Estimates from a network trained on simulations:

With ML-r2SCAN+rVV10, we obtain for R-3m RbNdS2(0001) on R-3m GaGeTe(0001) (remark: this method failed a lab check) a work of separation (WoS) of 0.2 J m-2.
With ML-r2SCAN+rVV10, we obtain for rhombohedral NaNO$_{3}$(10$\bar{1}$1) grown on tetragonal Ba$_{2}$OTe(001) (remark: this method failed a lab check) a work of separation (WoS) of 0.3 J m-2.
With ML-r2SCAN+rVV10, we obtain for cubic SrN$_{2}$O$_{6}$(100) grown on orthorhombic CaH$_{2}$(011) (remark: this method failed a lab check) a work of separation (WoS) of 0.7 J m-2.
Calculations on cubic Mg$_{2}$Si(110) grown on orthorhombic Ca$_{3}$SiO(001) with ML-r2SCAN+rVV10 (remark: this method failed a lab check) yield a work of separation (WoS) of 1.2 J m-2.
Calculations on cubic TbMg(100) grown on orthorhombic Ta$_{3}$N$_{5}$(110) with ML-r2SCAN+rVV10 (remark: this method failed a lab check) yield a work of separation (WoS) of 3.0 J m-2.
Calculations on cubic Pd(111) grown on tetragonal MgF$_{2}$(110) with ML-r2SCAN+rVV10 (remark: this method failed a lab check) yield a work of separation (WoS) of 0.6 J m-2.
With ML-r2SCAN+rVV10, we obtain for rhombohedral Bi(01$\bar{1}$2) grown on orthorhombic Ru$_{2}$Si(010) (remark: this method failed a lab check) a work of separation (WoS) of 1.9 J m-2.
With ML-r2SCAN+rVV10, we obtain for F-43m ZnTe(110) on Fm-3m RbCl(100) (remark: this method failed a lab check) a work of separation (WoS) of 0.1 J m-2.
Calculations on cubic NdMg$_{2}$(111) grown on tetragonal CuGaS$_{2}$(110), coincidence cell 2 with ML-r2SCAN+rVV10 (remark: this method failed a lab check) yield a work of separation (WoS) of 2.0 J m-2.
With ML-r2SCAN+rVV10, we obtain for cubic SrF$_{2}$(110) grown on cubic Si(110) (remark: this method failed a lab check) a work of separation (WoS) of 0.8 J m-2.
Calculations on Im-3m Nb(111) on P63/mmc Nb2GaC(0001) with ML-r2SCAN+rVV10 (remark: this method failed a lab check) yield a work of separation (WoS) of 4.2 J m-2.
Calculations on cubic K$_{3}$AuO(110) grown on orthorhombic GeAsSe(001), coincidence cell 2 with ML-r2SCAN+rVV10 (remark: this method failed a lab check) yield a work of separation (WoS) of 0.3 J m-2.
With ML-r2SCAN+rVV10, we obtain for hexagonal TaS$_{2}$(0001) grown on SiO$_{2}$(001) (I$\bar{4}$2d) (remark: this method failed a lab check) a work of separation (WoS) of 0.6 J m-2.
With ML-r2SCAN+rVV10, we obtain for cubic FeCo(110) grown on tetragonal Pb$_{2}$ZrTiO$_{6}$(100) [perovskite (110)], coincidence cell 2 (remark: this method failed a lab check) a work of separation (WoS) of 1.9 J m-2.
Calculations on cubic Ca$_{3}$PN(110) grown on tetragonal AlInP$_{2}$(100) [zincblende (110)] with ML-r2SCAN+rVV10 (remark: this method failed a lab check) yield a work of separation (WoS) of 1.2 J m-2.
With ML-r2SCAN+rVV10, we obtain for hexagonal Mg(10$\bar{1}$1) grown on trigonal La$_{2}$O$_{3}$(0001), coincidence cell 3 (remark: this method failed a lab check) a work of separation (WoS) of 0.8 J m-2.